Rough figures, taken from calculations and perturbed at random

approximate HSE06 gives the C_Al-C_O pair in sapphire (Al2O3) (remark: the host may rearrange around C_Al–C_O(+4); a level of C_Al–C_O may be missing) a binding energy (positive if they attract) (C_Al(+1) + C_O(+3) → C_Al–C_O(+4)) of 3.15 eV.

approximate HSE06 gives La on the Hf sublattice and C at a site normally held by O side by side in monoclinic HfO2 an energy lowering upon pairing, C_O(+4) + La_Hf(-1) → C_O–La_Hf(+3) of 1.67 eV.